To the reader: each result here is what a machine-learned model estimates the named functional would give, not a calculation or measurement. Some random noise has been added.

In the surrogate DFT-HSE06 description of substitutional As complexed with substitutional Re in α-germanium, the binding energy for neutral pair from neutral constituents (> 0 is attractive) is 1.60 eV.
The entry for a vacant site bordered by three As and one B in substitutional positions in Ge records the surrogate DFT-HSE06 cluster binding energy (isolated neutral vacancy and dopants minus the neutral cluster) as 5.3 eV.
For reference, the surrogate DFT-HSE06 vacancy-dopant cluster binding energy (amount by which the neutral cluster lies below all its isolated neutral parts) for a dopant-vacancy complex of composition SnTe3V in Ge is about 6.9 eV.
The surrogate DFT-HSE06 value of the binding energy for neutral pair from neutral constituents (energy cost of separating the pair) for interstitial Co next to interstitial Ta in Si2N2O (Cmc21) is about 2.7 eV.
[surrogate DFT-HSE06] The pairing energy for neutral defects (isolated defects minus complex) for a complex of Ta in an interstitial position and Li in an interstitial position (Ta_i–Li_i) in diamond-cubic germanium (Fd-3m) is about 0.7 eV.
With surrogate DFT-HSE06, the association energy (neutral pair from neutral constituents, positive if bound) for a Cu substitutional on W complexed with a S interstitial defect (Cu_W–Sᵢ) in 2H-WSe₂ is about 1.2 eV.
For the complex formed by a Ni interstitial and Ge substituting for B in hexagonal BN, we find the surrogate DFT-HSE06 complex binding energy for neutral defects (isolated defects minus complex) to be 2.0 eV.
Surrogate DFT-HSE06 | a vacancy of Ga next to Br on O's site in β-Ga2O3 (C2/m) | E_bind (isolated defects minus complex) for neutral pair from neutral constituents | 5.5 eV
For Cu(111) deposited over sulfur impurities at 6.8e14 cm⁻² on ZrN(110) (rock salt type) (remark: this method has passed no lab check, and failed one on pairs that react), the film-substrate work of separation (including relaxation, with the impurity remaining on the surface where it is more stable) expected from surrogate r2SCAN+rVV10 is about 1.8 J/m².
Surrogate DFT-HSE06 binding energy (positive if they attract) (between neutral defects) for the Nb–Ru complex (Nb_Ge–Ru_i) in zinc blende SiGe (ordered alloy phase): 1.9 eV.
